Rough figures, taken from calculations and perturbed at random

## α-aluminium oxide, aluminum-site calcium next to oxygen-site fluorine
approximate hybrid DFT (HSE06) results
(1+/0) defect level above the top of the valence band: 1 eV